The (102) surface of Cd2SbI (I-42d) was studied in ML-r2SCAN+rVV10, where its γ_surf equals 0.31 J/m^2.

a (010)-oriented Y₂HfN₃ surface (Fddd) was studied in ML-DFT-r2SCAN, where its γ_surf equals 1.31 J/m^2.

The (102) surface of ZnSi2 (Pnma) was studied in ML-DFT-r2SCAN, where its γ_surf equals 0.84 J/m^2.

Within ML-DFT-r2SCAN, a (110)-oriented CaSiAs₂ surface (I-42d) is found to have a γ_surf of 0.61 J/m^2.

Within ML-DFT-PBEsol, a (113)-oriented NbCr surface (P4/mmm) is found to have a γ_surf of 3.00 J/m^2.

a (01-12)-oriented Li₁₀InAgSn₂ surface (R3m) was studied in ML-DFT-r2SCAN, where its γ_surf equals 0.65 J/m^2.

a (102)-oriented LiHg₂GaTe₄ surface (I-4) was studied in ML-r2SCAN+rVV10, where its γ_surf equals 0.35 J/m^2.

Within ML-DFT-r2SCAN, a (011)-oriented LaIr₂Ga₃ surface (Cmcm) is found to have a γ_surf of 1.30 J/m^2.

Within ML-DFT-r2SCAN, the (010) surface of CdSiN2 (Pna21) is found to have a γ_surf of 1.86 J/m^2.

Within ML-r2SCAN+rVV10, a (10-13)-oriented Na₂Ge surface (P6₃/mmc) is found to have a γ_surf of 0.37 J/m^2.

Within ML-DFT-PBEsol, a (210)-oriented Y₃NbN₄ surface (Cmmm) is found to have a γ_surf of 1.22 J/m^2.

Within ML-DFT-r2SCAN, the (21-30) surface of NaBaAlWO6 (P63mc) is found to have a γ_surf of 0.98 J/m^2.

a (103)-oriented La₂O₂Te surface (I4/mmm) was studied in ML-r2SCAN+rVV10, where its γ_surf equals 0.85 J/m^2.

Within ML-DFT-r2SCAN, a (100)-oriented TiNb₅N₅ surface (C2/m) is found to have a γ_surf of 1.82 J/m^2.

The (010) surface of Hf5MoTe4 (Cmmm) was studied in ML-r2SCAN+rVV10, where its γ_surf equals 0.29 J/m^2.

Within ML-DFT-r2SCAN, a (105)-oriented Lu₄Au₃ surface (I4/mmm) is found to have a γ_surf of 1.19 J/m^2.